Machine-learning estimates, not calculations

ML-r²SCAN+rVV10 predicts that I4/mmm NbGa3(001) on Fd-3m LuRh2(111) has a work per unit area to separate the interface into two free surfaces of 3.87 J/m2.
ML-r²SCAN+rVV10 predicts that indium (001) deposited on calcium bromide (110) (remark: this method failed a lab check: work of separation) has a work per unit area to separate the interface into two free surfaces of 0.24 J/m2.
ML-r²SCAN+rVV10 gives chromium (100) deposited on niobium-tin (100) a work per unit area to separate the interface into two free surfaces of 3.24 J/m2.
ML-r²SCAN+rVV10 predicts that R-3 NaBiO3(0001) on P-3m1 La2O2Se(0001) has a work per unit area to separate the interface into two free surfaces of 0.63 J/m2.